Estimated by a model fitted to DFT

When S on O's site next to a vacancy of Al in θ-Al2O3 (C2/m) is calculated with ML-estimated HSE06 (remark: shallow levels aren't counted), the +3/+2 level below the conduction band minimum is 4.97 eV.

We ran ML-estimated HSE06 on Cd on B's site next to N on B's site in bulk hexagonal BN and found that its binding energy of the complex formed via Cd_B(0) + N_B(+1) → Cd_B–N_B(+1) is 2.05 eV.

When one P atom in place of a host O atom directly beside the B_Ti substitutional defect in rutile TiO2 (P42/mnm) is calculated with surrogate HSE06, the neutral-state association energy is 3.21 eV.

We ran surrogate r2SCAN on Ge_int in charge state +2 in ZnS (zinc-blende) and found that its hopping barrier for long-range diffusion is 1.01 eV.

We ran ML-estimated HSE06 on one F atom in an interstitial position in the first coordination shell of the Na interstitial in 4H-SiC and found that its binding energy associated with F_i(-1) + Na_i(+1) → F_i–Na_i(0) is 0.86 eV.

We ran ML-predicted HSE06 on H at an interstitial site in the first coordination shell of substitutional Nb on the Zn site in InGaZnO4 (P2/m) (an ordered alloy) and found that its binding energy evaluated at the valence band's top is -0.77 eV.

We ran ML-predicted HSE06 on a nearest-neighbor pair of an extra, interstitial beryllium atom and antimony replacing a gallium atom in wurtzite GaN and found that its complex binding energy for total charge +2 is -0.29 eV.

We ran surrogate HSE06 on the Ba_Hf substitutional defect directly beside substitutional Lu on the Hf site in polar orthorhombic HfO2 and found that its complex binding energy for total charge -1 is 0.2 eV.

We ran ML-estimated HSE06 on Si on the In sublattice directly beside the Sr_In substitutional defect in ZB InP and found that its binding energy (positive if they attract) (between neutral defects) is 1.86 eV.

We ran ML-estimated HSE06 on Ag substituting for Si directly beside an interstitial N atom in diamond cubic Si (remark: shallow levels aren't counted) and found that its CBM-referenced depth of ε(0/-1) is 0.36 eV.

We ran estimated HSE06 on the 1NN complex of an empty Sr lattice site with Zr occupying one Ti site in tetragonal SrTiO3 and found that its binding energy (positive if they attract) (Zr_Ti(0) + v_Sr(-2) → Zr_Ti–v_Sr(-2)) is -0.18 eV.

When a Bi atom occupying a Ge site next to a N atom at an interstitial site in diamond-cubic Ge is calculated with ML-HSE06, the binding energy (positive if they attract) (between neutral defects) is 0.95 eV.

When an interstitial Cu atom as a nearest neighbour of Y at a site normally held by La in hexagonal La2O3 (P-3m1) is calculated with surrogate HSE06, the charge-neutral pair binding energy is 0.23 eV.

When interstitial Mo atoms carrying total charge +4 in GeO2 (P42/mnm) (rutile) is calculated with surrogate HSE06, the energy barrier for diffusion (excluding formation) is 1.91 eV.

We ran ML-estimated r2SCAN on Sn atom at an interstitial site in the +2 charge state in tetragonal ZrO2 and found that its rate-limiting migration barrier is 1.63 eV.

When the N_O-Sr_Ga pair in beta-Ga2O3 (C2/m) is calculated with estimated HSE06, the binding energy for E_F pinned at the host's own trapped hole's level is 0.82 eV.